Machine-learning estimates, not calculations

Task: estimate the surrogate HSE06 result for interstitial Li next to an O interstitial in cubic BN (remark: shallow levels aren't counted).
Answer: transition level above valence band (+1/-1) 3.45 eV

Task: estimate the ML-HSE06 result for one Si atom in place of a host S atom directly beside Se occupying one S site in 2H-MoS2 (space group P63/mmc) (remark: shallow levels aren't counted).
Answer: transition level above valence band (0/-1) 0.8 eV

Task: estimate the ML-HSE06 result for the first-neighbour pair formed by interstitial Be and As on the O sublattice in monoclinic HfO2 (space group P21/c) (remark: shallow levels aren't counted).
Answer: transition level for +7/+5 relative to the VBM 1.35 eV

Task: estimate the surrogate HSE06 result for a complex of O replacing a Si atom and a missing O atom in orthorhombic Si2N2O (remark: shallow levels aren't counted).
Answer: thermodynamic charge transition level (+2/+1) from the valence band 1.33 eV